Rough figures, taken from calculations and perturbed at random

When S_int [+2] in ZnO (space group P63mc) (wurtzite) is calculated with approximate r2SCAN, the activation energy for migration (within the (0 0 1) plane) is 1.4 eV. We ran approximate r2SCAN on Pd migration by the interstitial mechanism in SrTiO3 (space group I4/mcm) (tetragonal, charge +2) and found that its migration enthalpy (in all three dimensions) is 2.65 eV. We ran approximate r2SCAN on diffusing In interstitials in the +3 charge state in Ga2O3 (β-phase) (remark: In r2SCAN a form with the displaced host atom further from the guest, or the host further rearranged, lies up to 0.2 eV below the lowest compact form) and found that its kinetic barrier to long-range diffusion (along [0 1 0]) is 1.38 eV. When interstitially diffusing Br carrying total charge -1 in Cu2O (cuprite) is calculated with approximate r2SCAN (remark: The lowest form's or the saddle's largest moves, in the smaller cell and then in HSE06, add up to over 0.8 Å, so HSE06's value is less sure), the kinetic barrier to long-range diffusion (in all three dimensions) is 0.1 eV. When Fe migration by the interstitial mechanism in Al2O3 (space group R-3c) (corundum, charge +3, unpaired electrons: 1) is calculated with approximate r2SCAN (remark: 1 of the search's elastic bands or relaxations gave no result, which could hide a lower path; If the spin changes on the way, to 3 unpaired electrons, the barrier in r2SCAN in the smaller cell could be as low as 3.35 eV; If the spin changes on the way, to 5 unpaired electrons, the barrier in r2SCAN could be as low as 2.87 eV; In HSE06 the form with 5 unpaired electrons is 0.38 eV lower, and its own barrier is 2.80 eV), the migration barrier (along [0 0 1]) is 3.62 eV. When the -1 state of N_As with a neighbouring V_As in AlAs (zinc-blende) is calculated with approximate r2SCAN, the long-range migration barrier (in all three dimensions) is 2.41 eV. We ran approximate r2SCAN on Ru(i)^+1 in Y3Al5O12 (space group Ia-3d) (garnet, unpaired electrons: 1) and found that its long-range migration barrier (along [1 1 1]) is 0.94 eV. We ran approximate r2SCAN on the interstitial Cl atom with charge +1 in monoclinic ZrO2 (remark: The r2SCAN search in 96 sites also met a path whose top is at only about 1.2 eV) and found that its long-range migration barrier (within the (1 0 0) plane) is 1.86 eV. We ran approximate r2SCAN on migration of interstitial cobalt in WSe2 (space group P63/mmc) (bulk 2H, charge 0, unpaired electrons: 1) (remark: At the lowest form or the saddle a carrier is only weakly bound, and spreads over much of the supercell) and found that its migration barrier (within the (0 0 1) plane) is 1.67 eV. We ran approximate r2SCAN on zirconium migration by the interstitial mechanism in LaAlO3 (space group R-3c) (rhombohedral, charge +2, unpaired electrons: 2) (remark: In HSE06 the form with 0 unpaired electrons is 0.20 eV lower, and its own barrier is 2.22 eV) and found that its energy barrier for diffusion (excluding formation) (in all three dimensions) is 1.21 eV. We ran approximate r2SCAN on N(O) diffusing via V(O) carrying total charge -1 in HfO2 (space group Pca21) (polar orthorhombic) (remark: The program warned of excitonic_instability at the lowest form or on the highest hop, so an electronic state may not be the lowest; At the highest saddle the closed shell isn't the lowest electronic state; If the spin changes on the way, to 2 unpaired electrons, the barrier in HSE06 could be as low as 3.03 eV) and found that its diffusion barrier (along [0 0 1]) is 2.9 eV. We ran approximate r2SCAN on Li on interstitial sites carrying total charge +1 in BeO (wurtzite) and found that its activation energy for migration (within the (0 0 1) plane) is 1.31 eV. We ran approximate r2SCAN on the +2 state of the Ru interstitial in La2O3 (hexagonal) (remark: If the spin changes on the way, to 2 unpaired electrons, the barrier in r2SCAN could be as low as 2.71 eV; If the spin changes on the way, to 2 unpaired electrons, the barrier in HSE06 could be as low as 2.69 eV) and found that its rate-limiting migration barrier (within the (0 0 1) plane) is 3.26 eV. We ran approximate r2SCAN on K in interstitial configuration [+1] in quartz-type GeO2 and found that its diffusion barrier (along [0 0 1]) is 0.44 eV. We ran approximate r2SCAN on the Hf interstitial [+2] in YOF (space group R-3m) (rhombohedral, unpaired electrons: 2) (remark: If the spin changes on the way, to 0 unpaired electrons, the barrier in r2SCAN could be as low as 3.91 eV) and found that its migration barrier (within the (0 0 1) plane) is 3.97 eV. When Hf migration by the interstitial mechanism in SiGe (space group F-43m) (ordered zinc-blende, charge +1, unpaired electrons: 3) is calculated with approximate HSE06 (remark: If the spin changes on the way, to 1 unpaired electrons, the barrier in r2SCAN could be as low as 1.88 eV; If the spin changes on the way, to 1 unpaired electrons, the barrier in HSE06 could be as low as 1.95 eV), the migration barrier (in all three dimensions) is 2.05 eV. We ran approximate HSE06 on interstitial K in charge state +1 in zinc-blende GaAs and found that its hopping barrier for long-range diffusion (in all three dimensions) is 1.16 eV. When Co migration by the vacancy mechanism in TiSi2 (space group Fddd) (C54, on Ti's site, paired with a vacancy of Ti) is calculated with approximate r2SCAN (remark: The search reached its limit of time before it had tried every likely hop, so a lower path is likelier than usual), the hopping barrier for long-range diffusion (along [1 -1 0]) is 3.93 eV. When In migration by the vacancy mechanism in GaP (space group F-43m) (zinc-blende, on Ga's site, paired with a vacancy of Ga, charge -3) is calculated with approximate r2SCAN (remark: The r2SCAN search in 216 sites also met a path whose top is at only about 2.1 eV), the energy barrier for diffusion (excluding formation) (in all three dimensions) is 2.81 eV. When Sb_Si–V_Si pair in the 0 charge state in SiC (3C, unpaired electrons: 1) is calculated with approximate r2SCAN, the energy barrier for diffusion (excluding formation) (in all three dimensions) is 4.14 eV. We ran approximate r2SCAN on the interstitial K atom carrying total charge +1 in SiO2 (space group P3221) (α-quartz) and found that its migration enthalpy (along [0 0 1]) is 0.32 eV. When the interstitial Na atom with charge +1 in GaN (space group P63mc) (wurtzite) is calculated with approximate r2SCAN, the activation energy for migration (along [0 0 1]) is 2.82 eV. When interstitial Cl in charge state +1 in germanium is calculated with approximate HSE06, the migration energy (in all three dimensions) is 1.61 eV. When In(i)^+1 in MgO (space group Fm-3m) (rock-salt) is calculated with approximate r2SCAN, the migration energy (in all three dimensions) is 1.29 eV.